Surrogate-model predictions for materials that may not exist (not calculations):

glassy Hf₁₉.₃Sr₁₆.₆Y₃.₆O₆₀.₆ by ML-DFT-r2SCAN (remark: a learned potential made the glass) => total dielectric constant (electronic + ionic) 15.5
amorphous Y68Ba24Ni8 oxynitride with 44% N by ML-r2SCAN with HSE06's shift (remark: a learned potential made the glass; this method failed a lab check) => predicted Tauc gap energy ET 2.71 eV
PbLaCuS₃ (Pnma) by ML-DFT-HSE06 => predicted band gap 2.31 eV
InAs/In₀.₇₅Al₀.₂₅Sb, coherently strained to (001)-oriented In₀.₆₂₅Al₀.₃₇₅Sb by ML-HSE06 with spin–orbit coupling (remark: this method failed a lab check) => valence band discontinuity ΔEv (positive if higher in InAs) -0.23 eV
glassy silver-tellurium-sulfur (26 at.% Ag, 53 at.% Te and 21 at.% S) by ML-r2SCAN+rVV10 (remark: a learned potential made the glass) => Young's modulus of elasticity 29.8 GPa
TiMg₆F₁₆ (C2/c) by ML-DFT-HSE06 => electronic dielectric constant 2.02
La₂IrZn₃Ge₄ (P1) by ML-DFT-r2SCAN (remark: without LO-TO splitting) => maximum zone-center phonon frequency (no LO-TO splitting) 239 cm⁻¹
P2TeO7 (P-1) by ML-r2SCAN+rVV10 => formation energy from the elements -1.98 eV/atom
MgGa2S4 (Fd-3m) by ML-DFT-HSE06 => predicted band gap 2.57 eV
HoAgAs2 (P4/nmm), (100) surface by ML-DFT-r2SCAN => r²SCAN adsorption energy of OOH 1.95 eV
Ba₂YBi₃ (P3̄m1) by ML-r2SCAN+rVV10 => bulk elastic modulus 36.2 GPa
RbTaGe₂O₇ (C2/m) by ML-DFT-HSE06 => electronic dielectric constant 3.19
Cd₃Zn₅Pt₄O₁₆ (Cm) by ML-DFT-r2SCAN => elastic shear modulus 44.9 GPa
Ba₂ZnN₂(001) (I4/mmm) grown on Pb₂ZrTiO₆(110) (I4mm) [perovskite (100)] by ML-r2SCAN+rVV10 (remark: this method failed a lab check) => work of separation 2.75 J/m²
BaRbCo₄O₇ (Cmc2₁) by ML-DFT-HSE06 => predicted band gap 2.03 eV
ZrTaPd₄(331) slab (Cmmm) by ML-DFT-r2SCAN => surface formation energy 1.98 J/m²